Rough figures, taken from calculations and perturbed at random.

Approximate r²SCAN+rVV10 with HSE06 band edges | the GaTe/MoSTe vdW heterojunction (remark: this method failed a lab check: barrier for holes) | valence-band offset (MoSTe minus GaTe) | about 0.67 eV
This section concerns the MgAl2Se4/MoTe2 vdW heterojunction (remark: this method failed a lab check: barrier for holes), whose valence-band offset (MoTe2 minus MgAl2Se4) in approximate r²SCAN+rVV10 with HSE06 band edges is 0.88 eV.
Density functional theory with approximate r²SCAN+rVV10 with HSE06 band edges puts the valence-band offset (CdPSe3 minus phosphorene) for phosphorene on CdPSe3 (remark: this method failed a lab check: barrier for holes) at -0.67 eV.
Modelling Mg(OH)2 on SnSe2 (remark: unreliable, as it has next to no gap; this method failed a lab check: barrier for holes) with approximate r²SCAN+rVV10 with HSE06 band edges, one finds that the valence-band offset (SnSe2 minus Mg(OH)2) is -0.5 eV.
With the approximate r²SCAN+rVV10 with HSE06 band edges functional, the valence-band offset (HfS2 minus SnS) for the SnS/HfS2 vdW heterojunction (remark: this method failed a lab check: barrier for holes) works out to about -1.45 eV.
